Estimates for ideal, clean interfaces

compound	method	remark	interfacial work of separation [J m-2]
TaN (100) [Fm-3m] covered by PrPt2 (110) [Fd-3m]	ML-predicted r²SCAN+rVV10	-	2.36
SrMg2Bi2 (10-11) [P-3m1] covered by NiAs (10-10) [P63/mmc]	ML-predicted r²SCAN+rVV10	this method failed a lab check: work of separation	0.8
Mo2N (001) [I41/amd] covered by Ni2In3 (10-10) [P-3m1]	ML-predicted r²SCAN+rVV10	-	2.55
Cu (110) [Fm-3m] covered by Hf3Si2 (100) [P4/mbm]	ML-predicted r²SCAN+rVV10	-	3.82